Machine-learning estimates for possibly hypothetical materials (not calculations)

With ML-r2SCAN with HSE06's shift, we obtain for amorphous Si94Ta6 oxynitride with 62% N (remark: a learned potential made the glass; this method failed a lab check) an estimated Tauc gap of 3.93 eV.